Estimated by a model fitted to DFT

[ML-r2SCAN+rVV10] trigonal Zr5Te6 (10-11)/cubic SrTl (110) junction: interface separation energy = 0.82 J m⁻²